Output of a DFT surrogate (not calculations):

Pt$_{15}$Zn$_{27}$Mn$_3$Ti$_2$Ce$_3$ [R3m, #160] was studied in ML-r2SCAN meta-GGA, where its bulk modulus equals 134 GPa.

Ce$_2$LiNaSb$_2$O$_2$ [Cmmm, #65] was studied in ML-r2SCAN meta-GGA, where its energy of formation equals -2.07 eV/atom.

Rb4Ga2S5 [Pnma] was studied in ML-r²SCAN+rVV10, where its mean electron mass equals 0.38 m_e.

InMoMnTi [F$\bar{4}$3m, #216] was studied in ML-HSE06 hybrid DFT, where its predicted band gap equals 0.00 eV.

Pt$_4$MgCa$_2$Ge$_3$ [P$\bar{4}$m2, #115] was studied in ML-r2SCAN meta-GGA, where its plasma frequency equals 4.42 eV.

GaAs0.625P0.375/GaAs0.9375P0.0625 on In0.8125Al0.1875P(110) was studied in ML-HSE06 + SOC (remark: this method failed a lab check), where its hole barrier from the first layer into the second equals -0.08 eV.

Sc32Po3Ge4Te9 [R-3m] was studied in ML-r2SCAN meta-GGA, where its predicted band gap equals 0.00 eV.

Within ML-r²SCAN+rVV10, Rb2GaCl4F [P4/mmm] is found to have a mean electron mass of 0.57 m_e.

Sc$_{15}$At$_4$C$_6$N$_4$Cl$_6$ [I4/m, #87] was studied in ML-r²SCAN+D4, where its bulk modulus equals 60 GPa.

Within ML-r²SCAN+rVV10 with HSE06 band edges, VB$_2$ (10$\bar{1}$2) deposited on Sb$_2$S$_3$ (100) (remark: this method failed a lab check) is found to have an electron barrier of 0.70 eV.

The (001) surface of MgAl2SiP4 [P-42m] was studied in ML-r²SCAN+rVV10, where its surface energy equals 1.30 J/m2.

Within ML-r2SCAN meta-GGA, Sn$_4$Al$_2$PSe [I$\bar{4}$, #82] is found to have a shear modulus of 15.7 GPa.